Machine-learning estimates, not calculations

Formula & Functional & Remark & Result \\
\hline
Al(111) on top of SrHfO₃(001) (orthorhombic perovskite type) & ML-estimated r2SCAN+rVV10 & this method failed a lab check: a work of adhesion's change between two substrates & ideal work of separation (W_sep) 1.2 J m-2 \\
Co₂FeSi(111)/PtAl(111) stack & ML-estimated r2SCAN+rVV10 & - & separation work 4.5 J m-2 \\
Im-3m V(110) on I23 Bi12SiO20(110) & ML-estimated r2SCAN+rVV10 & this method failed a lab check: work of separation & separation work 3.9 J m-2 \\
Pm-3m HfRu(111) on Pm-3m VIr3(111) & ML-estimated r2SCAN+rVV10 & - & separation work 4.7 J m-2 \\
Ta₄N₅(100)/Pt₂Ge₃(100) stack & ML-estimated r2SCAN+rVV10 & - & separation work 2.3 J m-2 \\
Pt₃Sn(111) on top of SnO(001) (litharge type) & ML-estimated r2SCAN+rVV10 & this method failed a lab check: a work of adhesion's change between two substrates & ideal work of separation (W_sep) 1.5 J m-2 \\
CsBr(110)/AgAlSe₂(101) stack & ML-estimated r2SCAN+rVV10 & - & separation work 0.3 J m-2 \\
W₂C(010)/VRh₃(111) stack & ML-estimated r2SCAN+rVV10 & - & separation work 5.2 J m-2 \\
P63/mmc Zn(0001) on I-42m Zr3GeO8(103) & ML-estimated r2SCAN+rVV10 & this method failed a lab check: work of separation & separation work 1.2 J m-2 \\
BaMoO₃(100)/W₂B(211) stack & ML-estimated r2SCAN+rVV10 & - & separation work 3 J m-2 \\
Ni(100)/Cr₅B₃(001) stack & ML-estimated r2SCAN+rVV10 & - & separation work 6 J m-2 \\
Fm-3m Co(111) on Pm-3m TiRu(100) & ML-estimated r2SCAN+rVV10 & - & separation work 4.8 J m-2 \\
ZrS(001)/Cu₂ZnSnS₄(100) stack & ML-estimated r2SCAN+rVV10 & this method failed a lab check: work of separation & separation work 0.8 J m-2 \\
Pm-3m CsAu(100) on R-3m KLaS2(10-14) & ML-estimated r2SCAN+rVV10 & - & separation work 0.4 J m-2 \\
hexagonal La(0001)/Na(111) stack & ML-estimated r2SCAN+rVV10 & - & separation work 0.8 J m-2 \\
VB(010)/ScPd₃(111) stack & ML-estimated r2SCAN+rVV10 & - & separation work 3.8 J m-2 \\
DyH₂(111)/NbRh₃(110) stack & ML-estimated r2SCAN+rVV10 & - & separation work 3.1 J m-2 \\
Pm-3m YbPd(111) on Fm-3m Au(110) & ML-estimated r2SCAN+rVV10 & - & separation work 2.9 J m-2 \\
HfO₂(011) [Pbca]/hexagonal GaN(112̄0) stack & ML-estimated r2SCAN+rVV10 & - & separation work 1.7 J m-2 \\
I41/amd Sn(101) on Fddd TiGe2(001) & ML-estimated r2SCAN+rVV10 & - & separation work 1.6 J m-2 \\
Hf₅Te₄(100)/Y₃Ge₅(010) stack & ML-estimated r2SCAN+rVV10 & - & separation work 1.2 J m-2 \\
R-3 Pd20Te7(11-20) on Im-3m Mo(110) & ML-estimated r2SCAN+rVV10 & - & separation work 3.9 J m-2 \\
Pd(001) on top of Hf-terminated SrHfO₃(010) (orthorhombic perovskite type) & ML-estimated r2SCAN+rVV10 & this method failed a lab check: a work of adhesion's change between two substrates & ideal work of separation (W_sep) 1.5 J m-2 \\
I41/amd HfSiO4(100) on P-3m1 TiS2(0001) & ML-estimated r2SCAN+rVV10 & - & separation work 0.3 J m-2 \\